Zr$_{7}$GaPt$_{8}$ (Fm-3m, cubic) by ML-DFT-r2SCAN => compression modulus 176 GPa